Surrogate-model predictions

wurtzite AlN, Al vacancy beside Na replacing an Al atom by estimated HSE06 -> binding energy (positive if they attract) (Na_Al(-1) + v_Al(0) → Na_Al–v_Al(-1)) 1.26 eV
θ-Al2O3, Hf_Al-Be_i pair by estimated HSE06 -> association energy for Hf_Al(-1) + Be_i(0) → Hf_Al–Be_i(-1) 1.03 eV